These calculated values have been blurred a little, so none is exact

2H-WSe2, rhenium atom occupying a tungsten site next to a missing tungsten atom
functional: approximate HSE06
remark: the donor level of Re_W is probably too deep
binding energy (positive if they attract) (Fermi level at mid-gap): 0.79 eV

h-BN (space group P63/mmc), Al_B-Be_B pair
functional: approximate HSE06
energy released by the reaction Al_B(0) + Be_B(0) → Al_B–Be_B(0): 0.72 eV

4H-SiC, defect pair of vanadium on the silicon site and antisite carbon on the silicon sublattice
functional: approximate HSE06 hybrid DFT
transition level above valence band (0/-1): 1.98 eV

Hf0.5Zr0.5O2 in hafnia's polar orthorhombic form, with Hf and Zr in alternate (001) planes, N on O's site next to Ti on Hf's site
functional: approximate HSE06
binding energy (positive if they attract) (N_O(+1) + Ti_Hf(0) → N_O–Ti_Hf(+1)): 0.84 eV

diamond, one Mg atom in place of a host C atom next to one N atom in place of a host C atom
functional: approximate HSE06
binding energy (positive if they attract) (Mg_C(-1) + N_C(+1) → Mg_C–N_C(0)): 3.71 eV

wurtzite GaN, B_Ga substitutional defect as a nearest neighbour of the Ca-on-Ga substitution
functional: approximate HSE06
binding energy evaluated at the conduction band's bottom: 0.62 eV

monoclinic HfO2, nearest-neighbor pair of Ca on the Hf site and substitutional C on the O sublattice
functional: approximate HSE06
complex binding energy, C_O(-2) + Ca_Hf(-2) → C_O–Ca_Hf(-4): -1.76 eV

CuAu-I ordered InGaAs2 (space group P-4m2), sulfur replacing an arsenic atom next to a gallium vacancy, an ordered alloy
functional: approximate HSE06
remark: v_Ga can rearrange into a lower defect
stabilization energy of the pair in S_As(+1) + v_Ga(-3) → S_As–v_Ga(-2): 1.31 eV

corundum (Al2O3), C at an Al site paired with a Hf atom occupying an Al site
functional: approximate HSE06
remark: C_Al–Hf_Al(-4) can rearrange into a lower defect; C_Al–Hf_Al(-4) has rearranged away from the named sites; the host may rearrange around C_Al–Hf_Al(-4); C_Al–Hf_Al(-4) may not be converged; the host may rearrange around C_Al(-3)
energy lowering upon pairing, C_Al(-3) + Hf_Al(-1) → C_Al–Hf_Al(-4): 4.06 eV

diamond cubic Si, In_Si substitution paired with a Na interstitial
functional: approximate HSE06
pair binding energy (In_Si(-1) + Na_i(+1) → In_Si–Na_i(0)): 0.97 eV

beta-Si3N4 (space group P63/m), Ti in place of one Si atom beside substitutional Si on the N sublattice
functional: approximate HSE06
reaction energy gain for Si_N(+1) + Ti_Si(-1) → Si_N–Ti_Si(0): 1.42 eV

zinc-blende ZnTe, Al on the Zn site paired with a Zn vacancy [-1]
functional: approximate HSE06
migration barrier (in all three dimensions): 1.67 eV